{"formula": "Sr3Mn2SiO9", "sg": "P-3m1", "xc": "ML-DFT-HSE06", "electronic polarisability [Å³ per formula unit]": 22.8}
{"formula": "Ba2PtGa3Sb4", "sg": "P-4m2, No. 115", "xc": "ML-DFT-r2SCAN", "resistivity times mean free path [×10⁻¹⁶ Ω m²]": 26.0}
{"formula": "AlNbO4", "sg": "P-1", "xc": "ML-DFT-r2SCAN", "electron mass (along c) [m_e]": 3.9}
{"formula": "junction between CdxMg1−xS (x = 0.3125) and Si1−xGex (x = 0.875) grown on Ge(001)", "xc": "ML-HSE06 with spin–orbit coupling", "predicted second layer's gap [eV]": 0.82}